Calculated results with some random noise added

Calculations on Ru interstitial [+1] in HfSiO4 [I41/amd] (zircon-type, unpaired electrons: 1) with approximate r2SCAN (remark: If the spin changes on the way, to 3 unpaired electrons, the barrier in r2SCAN could be as low as 1.05 eV; If the spin changes on the way, to 3 unpaired electrons, the barrier in HSE06 could be as low as 1.08 eV) yield a hopping barrier for long-range diffusion (along [0 0 1]) of 1.48 eV.

Calculations on interstitial Ru atoms, q = +2 in cubic BN with approximate r2SCAN yield a rate-limiting migration barrier (in all three dimensions) of 3.79 eV.

With approximate r2SCAN, we obtain for the +1 state of Ag_int in YOF (rhombohedral) a migration barrier (in all three dimensions) of 2.57 eV.

With approximate r2SCAN, we obtain for Ta_Ti with a neighbouring V_Ti in TiC [Fm-3m] (rock-salt) (remark: The search reached its limit of time before it had tried every likely hop, so a lower path is likelier than usual; The C atoms round a vacancy of Ti can bond to each other in many ways, of which a search meets only some) an energy barrier for diffusion (excluding formation) (in all three dimensions) of 7.11 eV.

With approximate r2SCAN, we obtain for Si migration by the interstitial mechanism in GaN [P63mc] (wurtzite, charge +2) (remark: In r2SCAN a form with the displaced host atom further from the guest, or the host further rearranged, lies up to 0.3 eV below the lowest compact form) a kinetic barrier to long-range diffusion (within the (0 0 1) plane) of 1.24 eV.

Calculations on Pt_Nb–V_Nb pair in Nb [Im-3m] (bcc) with approximate r2SCAN yield a migration energy (in all three dimensions) of 1.54 eV.

Calculations on W-site Ru with an adjacent W vacancy in W [Im-3m] (bcc) with approximate r2SCAN yield an energy barrier for diffusion (excluding formation) (in all three dimensions) of 1.14 eV.

Calculations on scandium hopping via vacancies in HfO2 [P21/c] (monoclinic, on Hf's site, paired with a vacancy of Hf, charge -5) with approximate r2SCAN (remark: The guest and the vacancy have formal charges of one sign, so they may repel, and be kept together only by the definition) yield a long-range migration barrier (along [0 0 1]) of 2.53 eV.

Calculations on Sn on the In site paired with a In vacancy, q = -2 in bixbyite In2O3 with approximate HSE06 yield a hopping barrier for long-range diffusion (in all three dimensions) of 3.06 eV.

Calculations on the N_O-V_O pair, q = +1 in rutile GeO2 with approximate r2SCAN yield an activation energy for migration (in all three dimensions) of 1.92 eV.

With approximate r2SCAN, we obtain for Ru_Ta–V_Ta pair in Ta [Im-3m] (bcc) a diffusion barrier (in all three dimensions) of 2.15 eV.

With approximate HSE06, we obtain for interstitially diffusing H with charge +1 in LaAlO3 [R-3c] (rhombohedral) an activation energy for migration (in all three dimensions) of 0.35 eV.

Calculations on vacancy-mediated nitrogen diffusion in Al2O3 [R-3c] (corundum, on O's site, paired with a vacancy of O, charge +1) with approximate r2SCAN yield a migration energy (in all three dimensions) of 2.6 eV.